Estimated by a model fitted to DFT

{"compound": "diamond-cubic Ge", "system": "complex of B on the Ge sublattice and the N interstitial at nearest-neighbour separation", "method": "surrogate HSE06", "binding energy (positive if they attract) (B_Ge(-1) + N_i(+1) → B_Ge–N_i(0)) [eV]": 1.07}
{"compound": "2H-WS2", "space_group": "P63/mmc", "system": "Li_i defect and interstitial Cr on neighbouring sites", "method": "ML-estimated HSE06", "stabilization energy of the pair in Cr_i(0) + Li_i(+1) → Cr_i–Li_i(+1) [eV]": 0.25}
{"compound": "wurtzite ZnO", "system": "Nb substituting for Zn next to an Y atom occupying a Zn site", "method": "ML-predicted HSE06", "fixed-charge binding energy (q = +2) [eV]": -0.31}
{"compound": "4H-SiC", "system": "nearest-neighbor pair of N replacing a Si atom and substitutional Be on the Si sublattice", "method": "ML-predicted HSE06", "pair binding energy (Be_Si(-2) + N_Si(+1) → Be_Si–N_Si(-1)) [eV]": 1.41}
{"compound": "A-type La2O3", "system": "Ga_La substitutional defect in the first coordination shell of one F atom in place of a host O atom", "method": "estimated HSE06", "binding energy (attraction positive) for F_O(+1) + Ga_La(-2) → F_O–Ga_La(-1) [eV]": 0.63}
{"compound": "alpha-quartz SiO2", "space_group": "P3221", "system": "N_O-Cu_i pair", "method": "ML-HSE06", "remark": "shallow levels aren't counted", "E_C − ε(+2/+1) [eV]": 7.05}
{"compound": "CaF2", "space_group": "Fm-3m", "system": "vacancy on the F site beside Zr in place of one Ca atom", "method": "surrogate HSE06", "remark": "shallow levels aren't counted", "location of ε(+1/0) above the valence band edge [eV]": 7.83}
{"compound": "α-Al2O3", "system": "Li on Al's site next to interstitial Be", "method": "ML-HSE06", "binding energy (positive if they attract) (Fermi level at the conduction band's bottom) [eV]": 0.35}
{"compound": "2H-AlN", "system": "Mn_Al-N_i pair", "method": "ML-HSE06", "binding energy of the complex formed via Mn_Al(-1) + N_i(0) → Mn_Al–N_i(-1) [eV]": 1.23}
{"compound": "sphalerite (ZnS)", "system": "C on S's site next to a vacancy of Zn", "method": "estimated HSE06", "binding energy of the pair in charge state -3 [eV]": -0.92}
{"compound": "silicon", "system": "complex of a cobalt atom at an interstitial site and a Si_i interstitial", "method": "estimated HSE06", "binding energy when E_F lies at mid-gap [eV]": 0.87}
{"compound": "m-ZrO2", "system": "Ba on Zr's site next to Na on Zr's site", "method": "surrogate HSE06", "remark": "shallow levels aren't counted", "transition level for +1/0 relative to the VBM [eV]": 0.71}
{"compound": "monoclinic HfO2", "system": "interstitial Fe atom in the first coordination shell of one Y atom in place of a host Hf atom", "method": "estimated HSE06", "reaction energy gain for Y_Hf(-1) + Fe_i(+2) → Y_Hf–Fe_i(+1) [eV]": 0.7}
{"compound": "2H-WSe2", "space_group": "P63/mmc", "system": "Fe on W's site next to Si on Se's site", "method": "estimated HSE06", "remark": "shallow levels aren't counted", "+1/0 level relative to the VBM [eV]": 0.01}
{"compound": "rutile GeO2", "system": "diffusing Sb interstitials, q = +5", "method": "ML-estimated HSE06", "hopping barrier for long-range diffusion [eV]": 2.1}
{"compound": "2H-MoS2", "space_group": "P63/mmc", "system": "interstitial C atom as a nearest neighbour of a single Fe interstitial", "method": "estimated HSE06", "remark": "shallow levels aren't counted", "+1/0 transition level relative to the CBM (downward) [eV]": 0.65}
{"compound": "ZnTe", "system": "interstitially diffusing Sb carrying total charge -1, zinc-blende", "method": "surrogate r2SCAN", "migration barrier [eV]": 0.77}
{"compound": "TiO2", "space_group": "I41/amd", "system": "vacancy-mediated F diffusion, anatase, on O's site, paired with a vacancy of O, charge +3", "method": "surrogate r2SCAN", "hopping barrier for long-range diffusion [eV]": 1.22}
{"compound": "zinc-blende SiGe", "space_group": "F-43m", "system": "nearest-neighbor pair of a N atom at an interstitial site and a B atom occupying a Ge site, an ordered alloy", "method": "surrogate HSE06", "binding energy of the complex formed via B_Ge(-1) + N_i(-1) → B_Ge–N_i(-2) [eV]": 0.08}
{"compound": "zircon-type HfSiO4", "system": "nearest-neighbour configuration of the Al_Hf substitutional defect and one C atom in place of a host O atom", "method": "estimated HSE06", "complex binding energy with E_F at the conduction band's bottom [eV]": -0.71}
{"compound": "α-SnO", "space_group": "P4/nmm", "system": "N_O-H_i complex", "method": "ML-HSE06", "binding energy associated with N_O(-1) + H_i(+1) → N_O–H_i(0) [eV]": 1}
{"compound": "Au", "system": "diffusing He interstitials, fcc", "method": "ML-estimated r2SCAN", "energy barrier for diffusion (excluding formation) [eV]": 0.16}
{"compound": "h-BN", "space_group": "P63/mmc", "system": "first-neighbour pair formed by Zr substituting for B and Li at an interstitial site", "method": "surrogate HSE06", "binding energy (positive if they attract) (Zr_B(-1) + Li_i(+1) → Zr_B–Li_i(0)) [eV]": 2.58}
{"compound": "Hf0.5Zr0.5O2 in hafnia's polar orthorhombic form, with Hf and Zr in alternate (001) planes", "system": "complex of C in place of one Hf atom and a La atom occupying a Zr site", "method": "ML-estimated HSE06", "remark": "shallow levels aren't counted", "(-3/-5) level measured from the valence band maximum [eV]": 5.08}
{"compound": "bixbyite In2O3", "space_group": "Ia-3", "system": "N on O's site next to interstitial Na", "method": "ML-estimated HSE06", "remark": "shallow levels aren't counted", "transition level above valence band (+4/+3) [eV]": 0.82}
{"compound": "c-BAs", "system": "nearest-neighbor pair of Si at an As site and Mn in place of one B atom", "method": "ML-HSE06", "fixed-charge binding energy for Mn_B(0) + Si_As(-1) + h⁺ → Mn_B–Si_As(0) [eV]": 0.23}
{"compound": "bixbyite Y2O3", "system": "manganese atom occupying an yttrium site next to silicon on the yttrium site", "method": "ML-HSE06", "binding energy (positive if they attract) (between neutral defects) [eV]": 3.12}
{"compound": "β-Ga2O3", "system": "Nb-on-Ga substitution immediately neighbouring a single Mg atom replacing Ga", "method": "estimated HSE06", "remark": "shallow levels aren't counted", "ε(0/-1) measured down from the conduction band edge [eV]": 0.13}
{"compound": "wurtzite GaN", "system": "As on N's site next to interstitial F", "method": "ML-predicted HSE06", "complex binding energy for total charge +1 [eV]": 1.21}
{"compound": "diamond (C)", "system": "complex of Li at an interstitial site and an extra C atom between lattice sites at nearest-neighbour separation", "method": "estimated HSE06", "remark": "shallow levels aren't counted", "(0/-1) level measured from the valence band maximum [eV]": 3.43}
{"compound": "zircon, ZrSiO4", "system": "Sn_Zr-Ta_Si pair", "method": "ML-estimated HSE06", "neutral binding energy [eV]": 0.86}
{"compound": "tetragonal SrTiO3", "system": "nearest-neighbor pair of a C_i interstitial and Ge on the Ti site", "method": "ML-predicted HSE06", "remark": "shallow levels aren't counted", "-1/-2 level, VBM-referenced [eV]": 3.3}